Output of a DFT surrogate for materials that may not exist (not calculations):

When GaN(000-1) covered by RuAl is calculated with ML-r2SCAN with HSE06 band edges (remark: this method failed a lab check), the n-type Schottky barrier is 1.20 eV.

We ran ML-r2SCAN+rVV10 on a (10-14)-oriented surface of InSbTe2 (R-3m) and found that its IP is 4.27 eV.

We ran ML-r2SCAN on a dilute Bi solute in V (Im-3m) and found that its solution energy relative to the elemental solute is 0.64 eV.

When Zn4Mg5O9 (P-3m1) is calculated with ML-r2SCAN, the effective mass of electrons is 0.33 m₀.

When a (201)-oriented surface of Ta2CHf (C2/m) is calculated with ML-r2SCAN, the workfunction is 4.09 eV.

We ran ML-r2SCAN+rVV10 on amorphous Ta0.85Nb0.09Ti0.06O2.47 (remark: a learned potential made the glass) and found that its ρ is 7.02 g/cm3.

We ran ML-r2SCAN on Pd3IrY4 (Pmm2) and found that its modulus of rigidity is 29.3 GPa.

We ran ML-r2SCAN on a crystalline WYC2/a-HfO2 gate stack (remark: a learned potential made the glass; this method failed a lab check) and found that its metal gate effective work function is 3.83 eV.

When the (21-1) surface of PbHf3O8 (P4/nbm) is calculated with ML-r2SCAN, the IP is 7.03 eV.

We ran ML-HSE06 with spin–orbit coupling on ZnTe/In0.625Al0.375As on InP(001) (remark: this method failed a lab check) and found that its barrier height for holes going from the first layer to the second layer is 0.27 eV.

We ran ML-r2SCAN on a neutral Hg vacancy in HgRu2O6 (P42/mnm) (Hg-rich) and found that its energy of formation is 2.42 eV.

When 1L-MoSi2N4 contacted by Ru(10-11) is calculated with ML-r2SCAN+rVV10 with HSE06 band edges (remark: this method failed a lab check), the n-type Schottky barrier is 0.09 eV.

We ran ML-r2SCAN+rVV10 on the (001) surface of Cs2ZnGeSe4 (C2/c) and found that its IP is 4.51 eV.

We ran ML-r2SCAN, quasi-harmonic to first order on Pu3NpMn3VSb4 (P4/nmm) and found that its r2SCAN-calculated average linear thermal expansivity at room temperature is 13.9 ppm/K.

When Ge2Sb2Te (P21/m) is calculated with ML-r2SCAN+rVV10, the formation enthalpy is 0.04 eV atom⁻¹.

When an Al3Sc(111)/MgF2(100) (rutile structure) stack is calculated with ML-r2SCAN+rVV10 with HSE06 band edges, the n-type Schottky barrier is 2.34 eV.

When interstitial Ti diffusion in TiGeO4 (I-4m2) (ion charge: 4, path: the easiest) is calculated with ML-HSE06 on a learned potential's paths, the diffusion barrier is 1.97 eV.

When an Au(001)/Zr-ended CaZrO3(010) (orthorhombic perovskite structure) stack is calculated with ML-r2SCAN+rVV10 (remark: this method failed a lab check), the W_sep is 1.05 J/m^2.

We ran ML-r2SCAN on PbAuPd2 (P4/mmm) and found that its modulus of rigidity is 23.3 GPa.

When SnMo2Ti (Ama2) is calculated with ML-PBEsol, the ρ(300 K) is 79 μΩ·cm.

When a (210)-oriented surface of PtScLu (Pm-3m) is calculated with ML-r2SCAN+rVV10, the surface energy is 1.55 J/m^2.

When a (30-31)-oriented surface of Ru2CoFe6 (P-62m) is calculated with ML-LDA, the surface energy is 3.14 J/m^2.

When Y4Sc2UO12 (R-3) is calculated with ML-r2SCAN, the effective mass of holes is 3.4 m₀.